Learned estimates of DFT results for possibly hypothetical materials (not first-principles results)

GaAs/AlP0.625Sb0.375 on AlAs(001) by ML-HSE06 + SOC (remark: this method failed a lab check) -> band offset CBM(second layer) − CBM(first layer) -0.01 eV
In<sub>x</sub>Ga<sub>1−x</sub>Sb (x = 0.25)/InAs grown on In<sub>0.81</sub>Al<sub>0.19</sub>As(001) by ML-HSE06 + SOC (remark: this method failed a lab check) -> band offset CBM(second layer) − CBM(first layer) -0.87 eV
In<sub>0.125</sub>Al<sub>0.625</sub>Ga<sub>0.25</sub>N/In<sub>0.0625</sub>Al<sub>0.6875</sub>Ga<sub>0.25</sub>N grown on GaN(0001) by ML-HSE06 + SOC (remark: this method failed a lab check) -> band offset CBM(second layer) − CBM(first layer) 0.29 eV
AlAs<sub>1−x</sub>P<sub>x</sub> (x = 0.75)/Al<sub>x</sub>Ga<sub>1−x</sub>As (x = 0.875) grown on GaAs(110) by ML-HSE06 + SOC (remark: this method failed a lab check) -> band offset CBM(second layer) − CBM(first layer) 0.30 eV
Hg<sub>0.0625</sub>Zn<sub>0.9375</sub>Se<sub>0.75</sub>Te<sub>0.25</sub>/In<sub>0.0625</sub>Al<sub>0.625</sub>Ga<sub>0.3125</sub>As grown on GaAs(001) by ML-HSE06 + SOC (remark: this method failed a lab check) -> band offset CBM(second layer) − CBM(first layer) 0.34 eV
In<sub>0.3125</sub>Al<sub>0.5</sub>Ga<sub>0.1875</sub>As<sub>0.0625</sub>P<sub>0.9375</sub>/MgSe grown on GaAs(001) by ML-HSE06 + SOC (remark: this method failed a lab check) -> band offset CBM(second layer) − CBM(first layer) 0.22 eV
In<sub>x</sub>Ga<sub>1−x</sub>As (x = 0.3125)/Al<sub>x</sub>Ga<sub>1−x</sub>As (x = 0.9375) grown on GaAs(110) by ML-HSE06 + SOC (remark: this method failed a lab check) -> band offset CBM(second layer) − CBM(first layer) 0.37 eV
AlAs<sub>1−x</sub>Sb<sub>x</sub> (x = 0.6875)/AlAs grown on GaSb(110) by ML-HSE06 + SOC (remark: this method failed a lab check) -> band offset CBM(second layer) − CBM(first layer) -0.54 eV
MgS<sub>1−x</sub>Te<sub>x</sub> (x = 0.25)/In<sub>0.0625</sub>Al<sub>0.9375</sub>As<sub>0.875</sub>Sb<sub>0.125</sub> grown on GaSb(110) by ML-HSE06 + SOC (remark: this method failed a lab check) -> band offset CBM(second layer) − CBM(first layer) -0.15 eV
In0.25Al0.75As0.375P0.625/In0.75Ga0.25P on In0.125Al0.875As(001) by ML-HSE06 + SOC (remark: this method failed a lab check) -> band offset CBM(second layer) − CBM(first layer) -0.15 eV
In<sub>0.1875</sub>Al<sub>0.125</sub>Ga<sub>0.6875</sub>As<sub>0.75</sub>P<sub>0.25</sub>/In<sub>0.3125</sub>Al<sub>0.5625</sub>Ga<sub>0.125</sub>As grown on GaAs<sub>0.8125</sub>P<sub>0.1875</sub>(001) by ML-HSE06 + SOC (remark: this method failed a lab check) -> band offset CBM(second layer) − CBM(first layer) 0.09 eV
In<sub>0.5</sub>Al<sub>0.3125</sub>Ga<sub>0.1875</sub>As/Hg<sub>0.1875</sub>Zn<sub>0.8125</sub>Se<sub>0.625</sub>Te<sub>0.375</sub> grown on GaAs(001) by ML-HSE06 + SOC (remark: this method failed a lab check) -> band offset CBM(second layer) − CBM(first layer) 0.03 eV
CdS<sub>1−x</sub>Te<sub>x</sub> (x = 0.0625)/In<sub>x</sub>Ga<sub>1−x</sub>As (x = 0.375) grown on GaSb(110) by ML-HSE06 + SOC (remark: this method failed a lab check) -> band offset CBM(second layer) − CBM(first layer) -0.38 eV
In<sub>0.375</sub>Ga<sub>0.625</sub>As<sub>0.6875</sub>Sb<sub>0.3125</sub>/In<sub>0.1875</sub>Al<sub>0.25</sub>Ga<sub>0.5625</sub>As<sub>0.9375</sub>Sb<sub>0.0625</sub> grown on AlAs<sub>0.3125</sub>P<sub>0.6875</sub>(001) by ML-HSE06 + SOC (remark: this method failed a lab check) -> band offset CBM(second layer) − CBM(first layer) 0.29 eV
GaP/Al0.5Ga0.5As0.6875P0.3125 on GaAs(001) by ML-HSE06 + SOC (remark: this method failed a lab check) -> band offset CBM(second layer) − CBM(first layer) 0.18 eV
Ge<sub>1−x</sub>Sn<sub>x</sub> (x = 0.125)/Si<sub>1−x</sub>Ge<sub>x</sub> (x = 0.9375) grown on Si<sub>0.5</sub>Ge<sub>0.5</sub>(001) by ML-HSE06 + SOC (remark: this method failed a lab check) -> band offset CBM(second layer) − CBM(first layer) 0.12 eV